Output of a DFT surrogate for materials that may not exist

Calculations on BaLuCuTe3 [P21] with an ML model of an optimally tuned hybrid with spin-orbit coupling yield a predicted energy band gap of 1.41 eV. Calculations on Tl2UGeSe4 [P2/m] with ML-GW (G₀W₀@HSE06) yield a predicted energy band gap of 1.36 eV.